Estimates, from a fitted model

# ML-estimated forbidden gap [eV]; ML-estimated average atomic volume [Å³ per atom]
Cs₃Fe₁.₂₉Sb₀.₇₁Br₉ = 1.86, 34.1
AlZnPO = 2.47, 15.55
Mg5Bi3O9F = 3.38, 13.24
AgGa₀.₁₂In₀.₈₈Te₂ = 1.03, 32.4
Be2SnSiP4 = 1.79, 18.10
Rb₂PdO₂ = 1.93, 18.30
NiSbO₃ = 2.40, 11.28
K₂Zn₂NiS₄ = 1.87, 22.1
Mg₂BiAsO₆ (#62) = 3.70, 12.89
Ba₂GaNbO₆ = 3.68, 13.11
GaSb0.88As0.12 = 0.64, 27.7
Lu0.42Tm0.58VO4 = 3.64, 12.94
Pnma Ta0.8Nb0.2TlS3 = 0.89, 23.4
Na2S3Se = 2.29, 23.8
Cs₂SeBr₄Cl₂ = 2.32, 33.2
ScAg₀.₈₅Tl₀.₁₅S₂ = 1.75, 20.0
LiNbCu₃S₄ = 2.60, 19.51
FeAsH₂O₅ = 2.58, 10.30
Cs₃.₅₁Gd₂Cu₀.₄₉Se₅ = 2.56, 35.5
Ba10C16(B2O17)3 = 6.60, 12.81
Fm-3m Tb0.25Er0.75N = 1.59, 14.34
Cd0.96In0.04S = 2.47, 25.0
SiCuCoS4 = 1.44, 17.74
Na₂Mg(GeO₃)₂ = 4.99, 12.90